* Pr3Er3Au6O8 [R3]: ML-r2SCAN shifted to the HSE06 gap onset of direct absorption at 1 per μm 1.72 eV
* Ra4In2BiSbTe10 [P2]: ML-r2SCAN+rVV10 shifted to the HSE06 gap onset of direct absorption at 1 per μm 1.63 eV
* U3Mn2In2O15 [Fd-3m]: ML-r2SCAN+U shifted to the HSE06 gap onset of direct absorption at 1 per μm 2.43 eV
* Mg6VO8 [I4/mmm]: ML-r2SCAN+U shifted to the HSE06 gap onset of direct absorption at 1 per μm 3.26 eV
* TiPN3 [C2/c]: ML-r2SCAN shifted to the HSE06 gap onset of direct absorption at 1 per μm 2.38 eV
* NdYSc2O6 [Pmn21]: ML-r2SCAN shifted to the HSE06 gap onset of direct absorption at 1 per μm 6.30 eV
* FrK2Ni3O3 [P2/m]: ML-r2SCAN+rVV10 shifted to the HSE06 gap onset of direct absorption at 1 per μm 1.90 eV
* Ra2LuNbO6 [Fm-3m]: ML-r2SCAN shifted to the HSE06 gap onset of direct absorption at 1 per μm 4.55 eV